tetragonal Al3Pd (space group P4/mmm) by ML-DFT (r2SCAN) → plasma frequency 7.15 eV
monoclinic Mg2Si2Sb3P (space group C2) by ML-hybrid DFT (HSE06) → estimated band gap 1.43 eV